# Values estimated by a neural network for known or invented materials (not simulated directly)

Calculations on CuPd5 [P-1] with ML-DFT-r2SCAN yield a hydrostatic bulk modulus of 178 GPa.